crystal	symmetry	case	method	remark	result
CuTi6Se2	P-62m	-	ML-r²SCAN	-	predicted E_g 0.0 eV
monolayer arsenene on NbC(100)	-	-	ML-r2SCAN+rVV10 with HSE06 band edges	this method failed a lab check	Schottky barrier height for electrons 0.3 eV
Na2Te2O7	C2/c	-	ML-r²SCAN	-	low-frequency dielectric constant 10
amorphous Al54Hf37La9 oxynitride with 25% N	-	-	ML-r2SCAN+rVV10	a learned potential made the glass	tensile modulus 148 GPa
Cu3ZnY2Sr2	R-3m	-	ML-r²SCAN	-	shear modulus of elasticity 17 GPa
HfFeI6	P-31c	at a temperature of 300 K	ML-r2SCAN+rVV10	-	lattice thermal conductivity κ_pure of isotopically pure material 0.9 W m-1 K-1
Si0.55Zr0.24Li0.21Ox glass	-	-	ML-r2SCAN with HSE06's shift	a learned potential made the glass; this method failed a lab check	predicted Tauc gap 5.9 eV
Cr(110)/MgTiO3(0001) interface	-	-	ML-r2SCAN+rVV10 with HSE06 band edges	-	Schottky barrier height for electrons 0.7 eV
Cu2C5NH4SCl	Pc	-	ML-optB86b-vdW	-	ΔE_f -0.1 eV atom⁻¹
amorphous Co88Ni12	-	-	ML-r²SCAN	a learned potential made the glass; the modulus is about 15% above a fully relaxed glass's	tensile modulus 154 GPa
Sn2IrIn5	P-4m2	-	ML-r²SCAN	-	shear modulus of elasticity 16 GPa
SbDyS4	P-1	Sb on S's site	ML-r2SCAN+rVV10 with HSE06 band edges	further charges may be stable; 4f levels left out	(+1/0) defect level above the top of the valence band 1.2 eV
ZnLi10P4S16	P1	-	ML-r2SCAN+rVV10	-	effective mass of a hole (m*_h) 2.3 m0
(02-1)-oriented GaBiGe7O18 surface	P-1	-	an ML model of the study of adsorption in HSE06+D4 (starting from r2SCAN's structures)	-	HSE06-D4 E_ad of H -2.3 eV
Au	Fm-3m	dilute Te solute	ML-r²SCAN	-	E_sol relative to the pure solute element 0.9 eV
Mg-Si-Sc-O-N glass (cation ratio Mg:Si:Sc = 48:36:16, N/(N+O) = 0.18)	-	-	an ML model of a learned potential	-	dens. 3.0 g/cm^3
W2BaTeO9	P2_1	La_Ba	ML-r2SCAN with HSE06 band edges	further charges may be stable	(+1/0) defect level above the top of the valence band 3.7 eV
Y3ZnFe7Ge6	P3	-	ML-r²SCAN	-	ΔE_f -0.4 eV atom⁻¹
KMg2PTe	P-1	-	ML-HSE06	-	predicted E_g 2.6 eV
MnLa2GeBrClO4	R32	-	ML-r2SCAN+U	-	predicted E_g 3.1 eV
amorphous Ge61B39 oxynitride with 25% N	-	-	ML-r2SCAN+rVV10	a learned potential made the glass	dens. 3.4 g/cm^3
a-Lu0.7Zr0.3O1.65 on GaN	-	-	ML-r2SCAN with hybrid band edges	a learned potential made the glass; this method failed a lab check	electron tunneling barrier 1.5 eV
ZnNi4Sr2Ge3	P4mm	-	ML-r²SCAN	-	predicted E_g 0.0 eV
Os2Si3	Pbcn	Ga on Si's site	ML-r2SCAN with HSE06 band edges	further charges may be stable	(0/−1) defect level above the top of the valence band 0.0 eV